Within ML-DFT-r2SCAN, a neutral $\mathrm{V_{Se}}$ center in NpCs$_{2}$Se$_{3}$ in #12 (Se-rich regime) is found to have a formation energy of 3.32 eV. Within ML-DFT-HSE06, Zn on Ga's site in ZnGa3GeP5 in C2221 (remark: further charges may be stable) is found to have a transition level above valence band (+1/0) of 0.01 eV. Within ML-r2SCAN+U, FeGaSc$_{2}$Mg$_{2}$Ca$_{2}$O$_{10}$ in #62 is found to have a hole mass of 3.8 m_e. the Rh(100)/ML WSSe (Se side down) contact was studied in ML-r2SCAN+rVV10 with HSE06 band edges (remark: this method failed a lab check), where its electron barrier equals 1.11 eV.